Re in Mo at 750 K by ML-r²SCAN -> free energy of segregation to grain boundaries -0.28 eV